Within ML-r2SCAN with HSE06's shift, amorphous Si55Mo45 oxide (remark: a learned potential made the glass; this method failed a lab check) is found to have a predicted band gap energy by the Tauc method of 4.26 eV. Within ML-r2SCAN+rVV10, the InBr bilayer (remark: this method failed a lab check) is found to have a work of separation of 0.326 J m⁻². non-crystalline ZrO2-Na2O-MgO-WO3 (molar ratio 69.2:9.9:13.2:7.7) was studied in ML-r2SCAN meta-GGA (remark: a learned potential made the glass), where its zero-frequency dielectric constant equals 18.8. ZrTi3Rh2N (P-1) was studied in ML-r2SCAN, quasi-harmonic to first order, where its mean linear thermal expansion coefficient at room temperature from r2SCAN equals 7.7 ppm/°C. Within ML-RPBE, a (2-1-11)-oriented Sr2Ir17 surface (P-31m, #162) is found to have a DFT (RPBE) adsorption energy for H* of -0.61 eV. Ba3Hf2TiS9 (P-3m1) was studied in ML-r2SCAN meta-GGA (remark: without LO-TO splitting), where its highest optical phonon frequency at Γ equals 427 cm^-1. LaSm3S6 (P21/m) was studied in ML-r2SCAN meta-GGA, where its shear modulus of elasticity equals 34.5 GPa. Within ML-r2SCAN+rVV10, non-crystalline H59Lu17C12N12 (density 1.844 g/cm³) (remark: a learned potential made the glass) is found to have a ΔE_form of -0.76 eV/atom. Within ML-r2SCAN+rVV10, Fr2LiGdCl6 (Fm-3m, #225) is found to have a predicted band gap Eg of 4.16 eV. Within ML-r2SCAN+rVV10, amorphous Al44Si31Ge17Fe8 oxide (remark: a learned potential made the glass) is found to have an elastic modulus (E) of 89 GPa. Within ML-HSE06 hybrid DFT, CuSrTaS4 (P21/m, #11) is found to have a predicted band gap Eg of 2.70 eV. Within ML-r2SCAN with HSE06 band edges, the V_H defect in CaMg2RuH8 (P-3m1, #164) (remark: further charges may be stable) is found to have an acceptor ionization energy (0/-1) of 3.32 eV. the PbHfO3/PbTiO3 heterojunction (substrate: La0.5Y0.5ScO3(001)) was studied in an ML model of a dielectric-dependent hybrid+SOC (remark: this method failed a lab check), where its conduction band offset ΔEc (positive if lower in PbHfO3) equals -0.66 eV. Within ML-r2SCAN with HSE06 band edges, NbPtSi on top of AlN(000-1) (remark: this method failed a lab check) is found to have a Schottky barrier Φn of 2.44 eV. monolayer phosphorene on PdBi2 was studied in ML-r2SCAN+rVV10 with HSE06 band edges (remark: this method failed a lab check), where its Schottky barrier Φn equals 0.33 eV. MgNi2Rh2Ir2As (P-4m2, #115) was studied in ML-r2SCAN meta-GGA, where its shear modulus of elasticity equals 87 GPa.